Crystal  Space group  Functional  Predicted band gap [eV]
orthorhombic Bi4Cu4S9  Pnma  ML-r2SCAN meta-GGA  0.70
cubic SrS2  Pa-3  ML-r2SCAN+rVV10  2.76
tetragonal MgMn4Sn6  I-42m  ML-r2SCAN meta-GGA  0.00
orthorhombic Au2Rh2Ag  Immm  ML-r2SCAN meta-GGA  0.00
Rh4Cu5Al  Pmmm  ML-r2SCAN meta-GGA  0.00
trigonal Fe2CoNi12Au  P3m1  ML-r2SCAN+rVV10  0.00
monoclinic Ta4N  P2/m  ML-r2SCAN meta-GGA  0.00
orthorhombic Ni8RuTe8  Fmm2  ML-r2SCAN meta-GGA  0.00